Output of a DFT surrogate for real and hypothetical materials (not simulated directly)

With ML-r2SCAN meta-GGA, we obtain for a dilute Si impurity in face-centered cubic Rh an enthalpy of solution from the pure element of -1.57 eV.
With ML-r2SCAN meta-GGA, we obtain for NaLaNi2As4Pt2 [P4/mmm] a shear modulus of elasticity of 35.8 GPa.
Calculations on a dilute Sc impurity in fcc Ni with ML-r2SCAN meta-GGA yield an enthalpy of solution from the pure element of -0.78 eV.
With ML-r2SCAN+rVV10, we obtain for Hg3Rb6Si3SnTe13 [Pmn2_1, No. 31] a B0 of 18.7 GPa.
Calculations on SrTe2 (100) [Pa-3, No. 205] with ML-r2SCAN+rVV10 yield an ionization energy of 5.14 eV.
With ML-HSE06 hybrid DFT, we obtain for a neutral S vacancy in Mg2CdBe2S5 [P42bc] (S-rich) a ΔEf of 2.87 eV.
Calculations on the Cu_i defect in MgPt5S5Se6 [P2_1, No. 4] with an ML model of the study of a defect (r2SCAN+rVV10, against HSE06's band edges) (remark: further charges may be stable) yield an E_form (mid-gap Fermi level, growth conditions favoring the defect) of 0.60 eV.
Calculations on the InAs1−xSbx (x = 0.25)/In0.0625Ga0.9375As0.25Sb0.75 interface on InAs(110) with ML-HSE06+SOC (remark: this method failed a lab check) yield a valence band step from the second layer to the first layer of -0.22 eV.
With ML-r2SCAN meta-GGA, we obtain for Br6CuLa [R-3, No. 148] (remark: without LO-TO splitting) a top zone-centre optical mode of 217 cm⁻¹.
Calculations on Na2TaNbO4 [Pm] with ML-HSE06 hybrid DFT yield an estimated band-gap energy of 1.19 eV.
With ML-r2SCAN meta-GGA, we obtain for Al4RuSi2Tb2 (001) [I4/mmm, No. 139] a workfunction of 2.78 eV.
Calculations on SnS monolayer/Cu(111) with ML-r2SCAN+rVV10 yield an unrelaxed interfacial cleavage energy of 1.05 J/m2.